Neither calculated nor measured, every value below is a machine-learned model's estimate of what the named method would find. Some random noise has been added.

Method: ML-estimated HSE06; property: binding energy (positive if they attract) (between neutral defects); structure: the Taᵢ–Clᵢ complex in diamond cubic Si; value: 0.4 eV.
At the ML-estimated r²SCAN level, the impurity-modified work of separation for a layer of Sr (111) on a substrate of Ta$_2$C (01$\bar{1}$1) with chromium at 1.33 monolayer coverage sandwiched between them (remark: not checked against measurements) is about 2.0 J/m².
We consider a film of Cr (110) on NaCl (001) with fluorine at a dose of 9.7e14 cm^-2 at the interface (remark: not checked against measurements), for which the ML-estimated r²SCAN relaxed separation work (lower of the values for leaving the impurity on the film or on the substrate) is 0.07 J/m².
If you need the segregation energy per atom (most stable interface position minus a position inside the semiconductor) for interstitial hydrogen at the interface of Si (110) with an overlayer of Ti$_2$AlN (MAX phase) (remark: an idealized interface), ML-estimated r²SCAN gives about -1.8 eV.
ML-estimated r2SCAN+rVV10 predicts the relaxed work of separation (cost per unit area of detaching the film, with the impurity on the more favourable face) for Sr-terminated SrHfO$_3$ (010) coated with Ag (001), with chlorine at 7.5 atoms per nm² at the boundary (remark: this method failed a lab check: a work of adhesion's change between two substrates) to be 0.7 J/m².
